ML-r2SCAN+U gives CaF6MgNi [Cmmm, orthorhombic] a DOS effective mass m*_DOS (holes) of 19.2 m_e.